Surrogate-model predictions

Compound	Space group	Case	Theory	Result
zinc-blende SiGe	-	nearest-neighbor pair of a fluorine interstitial and a Pd_Si substitution, an ordered alloy	surrogate HSE06	energy gain upon Pd_Si(0) + F_i(+1) → Pd_Si–F_i(+1) 0.37 eV
wurtzite GaN	P63mc	B_Ga-Ti_Ga complex	ML-estimated HSE06	binding energy (Fermi level at the valence band's top) 0.04 eV
diamond	-	complex of substitutional nitrogen on the carbon sublattice and an extra, interstitial lithium atom	surrogate HSE06	binding energy of the +1 complex 1.38 eV
Hf0.5Zr0.5O2 in hafnia's polar orthorhombic form, with Hf and Zr in alternate (001) planes	-	nearest-neighbour configuration of B at a site normally held by Zr and Ta on the Hf sublattice	surrogate HSE06	binding energy with the Fermi level at the host's own trapped hole's level 0.16 eV
diamond cubic Si	-	complex of molybdenum substituting for silicon and a silicon atom at an interstitial site	ML-estimated HSE06	equilibrium binding energy at the conduction band's bottom 2.12 eV
bulk 2H-WS2	-	silicon in place of one tungsten atom next to a vacancy on the sulfur site	ML-HSE06	energy released by the reaction Si_W(0) + v_S(0) → Si_W–v_S(0) 0.38 eV
beta-Si3N4	-	Zn substituting for Si next to Si on the N sublattice	ML-HSE06	binding energy (positive if they attract) (between neutral defects) 6.06 eV
low quartz (SiO2)	-	single C interstitial directly beside interstitial H	ML-HSE06	energy gain upon C_i(0) + H_i(0) → C_i–H_i(0) 3.37 eV
2H-WSe2	P63/mmc	Li substituting for W and Cl substituting for Se on neighbouring sites	estimated HSE06	Fermi-level-dependent binding energy at mid-gap 1.96 eV
rutile GeO2	-	nearest-neighbour pair of an interstitial Cu atom and Ca substituting for Ge	ML-HSE06	complex binding energy with E_F at the valence band's top 0.57 eV
InGaZnO4	P2/m	Be on the Zn sublattice with Li at a site normally held by In as its nearest neighbour, an ordered alloy	ML-HSE06	reaction energy gain for Be_Zn(0) + Li_In(-2) → Be_Zn–Li_In(-2) 0.02 eV
θ-Al2O3	-	complex of a niobium atom occupying an aluminum site and substitutional phosphorus on the oxygen sublattice	estimated HSE06	stabilization energy of the pair in Nb_Al(+2) + P_O(+3) → Nb_Al–P_O(+5) -1.82 eV
zinc-blende ZnSe	-	complex of substitutional F on the Se sublattice and Si on the Se site	ML-HSE06	binding energy (positive if they attract) (F_Se(+1) + Si_Se(-1) → F_Se–Si_Se(0)) 0.71 eV
4H-SiC	P63mc	Sc at a Si site next to Sr at a Si site	ML-predicted HSE06	E_B (neutral) 0.61 eV
bixbyite Y2O3	-	Li_Y-Co_i complex	ML-predicted HSE06	pair binding energy at total charge -1 1.32 eV
zinc-blende BAs	-	Ca_B-V_As pair	estimated HSE06	binding energy (positive if they attract) (Ca_B(0) + v_As(+1) → Ca_B–v_As(+1)) 2.69 eV